Estimated by a model fitted to DFT

Q: What does ML-r2SCAN+rVV10 give for the TaO$_{2}$(110) (P4$_{2}$/mnm)/TaSb$_{2}$(20-1) (C2/m) interface?
A: The work of interfacial separation is 0.97 J m⁻².

Q: What does ML-r2SCAN+rVV10 give for the TiSi$_{2}$(010) (Fddd)/CaAgP(10-10) (P-62m) interface (remark: this method failed a lab check: work of separation)?
A: The work of interfacial separation is 2.03 J m⁻².

Q: What does ML-r2SCAN+rVV10 give for the Pt$_{3}$Si(10-1) (C2/m)/ZnSiAs$_{2}$(110) (I-42d) interface (remark: this method failed a lab check: work of separation)?
A: The work of interfacial separation is 1.95 J m⁻².

Task: estimate the ML-r2SCAN+rVV10 result for Ba(110)/ZrC(001) (rock salt structure) (remark: this method has passed no lab check, and failed one on pairs that react).
Answer: work of separation (WoS) 1.14 J m⁻²

Task: estimate the ML-r2SCAN+rVV10 result for the GaO$_{2}$H(100) (Pnma)/B$_{6}$P(10-11) (R-3m) interface.
Answer: work of interfacial separation 3.08 J m⁻²

Q: What does ML-r2SCAN+rVV10 give for the ScPt$_{3}$(100) (Pm-3m)/Hf$_{3}$Al$_{3}$C$_{5}$(0001) (P6$_{3}$/mmc) interface?
A: The work of interfacial separation is 4.53 J m⁻².

Task: estimate the ML-r2SCAN+rVV10 result for Ti(0001)/InTaO$_{4}$(−111) (wolframite structure) (remark: this method failed a lab check: a work of adhesion's change between two substrates).
Answer: work of separation (WoS) 3.61 J m⁻²

Task: estimate the ML-r2SCAN+rVV10 result for the Cu$_{3}$Al(100) (Pmmn)/AlAs(110) (F-43m) interface (remark: this method failed a lab check: work of separation).
Answer: work of interfacial separation 1.48 J m⁻²

Task: estimate the ML-r2SCAN+rVV10 result for Fm-3m TbAs(100) on Cmcm YGe(111).
Answer: work of interfacial separation 1.27 J m⁻²

Q: What does ML-r2SCAN+rVV10 give for the Nb(110) (Im-3m)/UO$_{3}$(100) (Pm-3m) interface (remark: this method failed a lab check: work of separation)?
A: The work of interfacial separation is 2.91 J m⁻².

Q: What does ML-r2SCAN+rVV10 give for the HfTe$_{3}$(001) (P2$_{1}$/m)/TaN(100) (Fm-3m) interface?
A: The work of interfacial separation is 1.22 J m⁻².

Task: estimate the ML-r2SCAN+rVV10 result for In(101) on TaN(10−11) (ε-TaN structure) (remark: this method has passed no lab check, and failed one on pairs that react).
Answer: work of separation (WoS) 1.68 J m⁻²

Task: estimate the ML-r2SCAN+rVV10 result for the Xe(100) (Fm-3m)/BaSnO$_{3}$(100) (Pm-3m) interface.
Answer: work of interfacial separation 0.27 J m⁻²

Task: estimate the ML-r2SCAN+rVV10 result for the V$_{3}$B$_{2}$(100) (P4/mbm)/ZnTe(110) (F-43m) interface (remark: this method failed a lab check: work of separation).
Answer: work of interfacial separation 1.99 J m⁻²

Task: estimate the ML-r2SCAN+rVV10 result for the TbHg(100) (Pm-3m)/Cu(111) (Fm-3m) interface.
Answer: work of interfacial separation 2.79 J m⁻²

Task: estimate the ML-r2SCAN+rVV10 result for the Ni$_{3}$Sn$_{4}$(001) (C2/m)/YPt$_{3}$(100) (Pm-3m) interface.
Answer: work of interfacial separation 3.85 J m⁻²

Task: estimate the ML-r2SCAN+rVV10 result for the K$_{2}$S$_{3}$(100) (Cmc2$_{1}$)/Sr$_{3}$SiO(001) (Pnma) interface.
Answer: work of interfacial separation 1.55 J m⁻²

Task: estimate the ML-r2SCAN+rVV10 result for Fd-3m ZnAl2O4(100) on Cmc21 Cs2Se3(010).
Answer: work of interfacial separation 0.83 J m⁻²

Q: What does ML-r2SCAN+rVV10 give for the Re(10-10) (P6$_{3}$/mmc)/La$_{2}$O$_{3}$(0001) (P-3m1) interface (remark: this method failed a lab check: work of separation)?
A: The work of interfacial separation is 1.62 J m⁻².

Task: estimate the ML-r2SCAN+rVV10 result for Pm-3m SrHg(100) on Fd-3m LaPt2(100).
Answer: work of interfacial separation 1.99 J m⁻²

Q: What does ML-r2SCAN+rVV10 give for R-3m KYS2(0001) on Fdd2 Ag2O3(110)?
A: The work of interfacial separation is 0.9 J m⁻².

Task: estimate the ML-r2SCAN+rVV10 result for Fm-3m Pd(111) on P-3m1 CaMg2As2(0001) (remark: this method failed a lab check: work of separation).
Answer: work of interfacial separation 2.1 J m⁻²

Task: estimate the ML-r2SCAN+rVV10 result for the TbTe(100) (Fm-3m)/V$_{2}$AlC(10-10) (P6$_{3}$/mmc) interface.
Answer: work of interfacial separation 1.25 J m⁻²

Q: What does ML-r2SCAN+rVV10 give for the NiAs(10-11) (P6$_{3}$/mmc)/Y$_{5}$Si$_{3}$(10-10) (P6$_{3}$/mcm) interface?
A: The work of interfacial separation is 3.3 J m⁻².

Q: What does ML-r2SCAN+rVV10 give for the Al(111) (Fm-3m)/Sc$_{5}$Ge$_{3}$(10-10) (P6$_{3}$/mcm) interface?
A: The work of interfacial separation is 2.38 J m⁻².

Q: What does ML-r2SCAN+rVV10 give for the NbB$_{2}$(10-11) (P6/mmm)/Ti$_{3}$InN(100) (Pm-3m) interface?
A: The work of interfacial separation is 3.69 J m⁻².

Q: What does ML-r2SCAN+rVV10 give for the Os(0001) (P6$_{3}$/mmc)/In(101) (I4/mmm) interface?
A: The work of interfacial separation is 3.11 J m⁻².

Q: What does ML-r2SCAN+rVV10 give for the TiGa$_{3}$(001) (I4/mmm)/InAs(100) (F-43m) interface (remark: this method failed a lab check: work of separation)?
A: The work of interfacial separation is 2.12 J m⁻².

Q: What does ML-r2SCAN+rVV10 give for the YPO$_{4}$(100) (I4$_{1}$/amd)/RbDyO$_{2}$(0001) (R-3m) interface?
A: The work of interfacial separation is 0.36 J m⁻².

Q: What does ML-r2SCAN+rVV10 give for the Mo$_{2}$B(001) (I4/mcm)/TbZn(100) (Pm-3m) interface?
A: The work of interfacial separation is 3.93 J m⁻².

Task: estimate the ML-r2SCAN+rVV10 result for the PtCoO$_{2}$(0001) (R-3m)/Nb$_{3}$Sn(100) (Pm-3n) interface.
Answer: work of interfacial separation 5.74 J m⁻²

Task: estimate the ML-r2SCAN+rVV10 result for NiAl(110)/TaN-terminated Ta$_{2}$N(11−21) (ε-Fe2N structure) (remark: this method has passed no lab check, and failed one on pairs that react).
Answer: work of separation (WoS) 3.42 J m⁻²